Values estimated by a neural network for real and hypothetical materials (not calculations):

At the ML-r2SCAN+rVV10 level, Ge2As2Te5 (0001)/RbLuSe2 (0001) (remark: this method failed a lab check) shows a work of separation per unit area of 0.31 J/m².
At the ML-r2SCAN+rVV10 level, SrSe (100)/GaAs (100) (remark: this method failed a lab check) shows a work of separation per unit area of 0.65 J/m².
According to ML-r2SCAN+rVV10, SrGd2O4 (001)/ZnGa2O4 (111) (remark: this method failed a lab check) has a work of separation per unit area of 2.15 J/m².
According to ML-r2SCAN+rVV10, P4/nmm SnO(001) on P-3m1 Cs2PtC2(10-10) (remark: this method failed a lab check) has a work of separation per unit area of 0.21 J/m².
At the ML-r2SCAN+rVV10 level, SiO2 (001) (P41212)/AlSb (110), lattice match 2 (remark: this method failed a lab check) shows a work of separation per unit area of 1.51 J/m².
At the ML-r2SCAN+rVV10 level, Nb2C (100)/ZrN (100) (remark: this method failed a lab check) shows a work of separation per unit area of 3.24 J/m².
At the ML-r2SCAN+rVV10 level, P63/mmc Hf(0001) on Fm-3m Ni(111) (remark: this method failed a lab check) shows a work of separation per unit area of 5.03 J/m².
According to ML-r2SCAN+rVV10, I4/mmm In(101) on Fd-3m Ca2Nb2O7(110) (remark: this method failed a lab check) has a work of separation per unit area of 0.47 J/m².